Neural-network predictions for materials that may not exist:

1. BiOCl(11-1) slab (P21/c), from the bulk band edges: ML-HSE06 VBM depth below vacuum 7.43 eV
2. Cu8Hg3FeSn4O16(011) slab (Imm2): ML-r2SCAN surface formation energy 0.56 J m-2
3. Sc3NbN4 (Pm-3m), (111) surface: ML-r2SCAN work function 3.20 eV
4. RbMnF3(100)/AlSb(100) heterointerface: ML-r²SCAN+rVV10 with HSE06 band edges barrier height for holes going from RbMnF3 to AlSb -2.75 eV
5. a-Ge32Si12S56: ML-r²SCAN+D3 (remark: a learned potential made the glass) formation energy per atom (ΔEf) -0.34 eV/atom
6. Ti4Bi3 (I-43d), Ti and Bi on each other's sites, charge: 0: ML-r2SCAN total energy change on exchanging the positions of two nearby atoms 2.49 eV
7. single-layer MoSe2 on a WSi2(110) electrode: ML-r²SCAN+rVV10 unrelaxed W_sep 0.84 J m-2
8. SnGe2O6 (Pbcn): ML-r2SCAN incompressibility 232 GPa